Properties predicted by machine learning.

* CrAlBiO6 in P42nm, (1 1 0) facet: ML-r2SCAN+D4 surface energy γ 0.80 J m-2
* a-Si18.5Al13.3Y3.3Ti1.9O57.3N5.7: an ML model of a learned potential density 2.82 g/cm^3
* Cmcm YGe(001) on Pmn21 AgCd2GaS4(100): ML-r2SCAN+rVV10 with HSE06 band edges (remark: this method failed a lab check) n-SBH 0.25 eV
* CoPt3 in Fm-3m, (1 1 0) facet: ML-DFT-r2SCAN r²SCAN adsorption energy of H2O -0.54 eV